Estimated by a model fitted to DFT

ML-predicted r²SCAN+rVV10 run on cubic MgPd (111) on top of cubic Ta (110) finished: work of separation = 3.55 J/m²
ML-predicted r²SCAN+rVV10 run on P63/mmc Dy(10-10) on Pm-3m LaCd(110) finished: work of separation = 1.82 J/m²
ML-predicted r²SCAN+rVV10 run on Nb (110)/β-NaFeO2-type MgSiN2 (100) interface (remark: this method failed its lab check) finished: work of separation = 2.63 J/m²
ML-predicted r²SCAN+rVV10 run on cubic Cr (111) on top of cubic LaPb3 (100) finished: work of separation = 2.12 J/m²